Estimated by a model fitted to DFT

We ran ML-predicted DFT-HSE06 on the Ta_Hf–Co_i center in monoclinic HfO2 and found that its binding energy Eb (energy released on pairing) for neutral defects is 0.43 eV.
When the Pt_Si–Mn_i center in Si is calculated with estimated DFT-HSE06, the binding energy Eb (energy released on pairing) for (Pt_Si–Mn_i)^+ formed from Pt_Si^0 + Mn_i^+ is 1.27 eV.